At the ML-r²SCAN level, the (010) facet of Hf3Ti3Zn5 (C2/m) shows a surface energy of 1.88 J/m².